Machine-learning estimates, not calculations

| compound | theory | remark | work of separation [J/m2] |
|---|---|---|---|
| Nb3Pt(110)/TcP3(100) interface | ML-predicted r²SCAN+rVV10 | this method failed a lab check: work of separation | 3.7 |
| body-centered cubic W(110)/V(111) interface | ML-predicted r²SCAN+rVV10 | - | 5.7 |
| P63/mmc Co(0001) on P4/nmm LaCuOSe(100) | ML-predicted r²SCAN+rVV10 | this method failed a lab check: work of separation | 1.5 |
| CuAl2(101)/Ni2Ge(101) interface | ML-predicted r²SCAN+rVV10 | - | 3.1 |
| AlInAs2(001) [zincblende (100)]/IrP3(100) interface | ML-predicted r²SCAN+rVV10 | - | 1.2 |
| Pd4S(110)/TlCl(100) interface | ML-predicted r²SCAN+rVV10 | this method failed a lab check: work of separation | 1.1 |
| Ti3SiC2(10-12)/MoB(001) interface | ML-predicted r²SCAN+rVV10 | - | 4.2 |
| Cu(111)/Cs2GeF6(110) interface | ML-predicted r²SCAN+rVV10 | this method failed a lab check: work of separation | 0.3 |
| P-4m2 Si3Ge(210) [diamond structure (310)] on R-3m CsICl2(12-32) | ML-predicted r²SCAN+rVV10 | - | 0.8 |
| GaP(111)A/BeTe(111)B interface | ML-predicted r²SCAN+rVV10 | - | 2.1 |
| P-6m2 WC(10-10) on Pnnm CuSe2(010) | ML-predicted r²SCAN+rVV10 | - | 1.4 |
| Cu3Sn(021)/WC(10-10) interface | ML-predicted r²SCAN+rVV10 | - | 2.5 |
| NdMg2(100)/SrTiN2(001) interface | ML-predicted r²SCAN+rVV10 | this method failed a lab check: work of separation | 1.3 |
| FeNi3(100)/FePt(001) interface | ML-predicted r²SCAN+rVV10 | - | 5.1 |
| Cu6Sn5(110)/YH2(111) interface | ML-predicted r²SCAN+rVV10 | - | 1.6 |
| ZrTe(11-20)/PtIn2(111) interface | ML-predicted r²SCAN+rVV10 | - | 1.2 |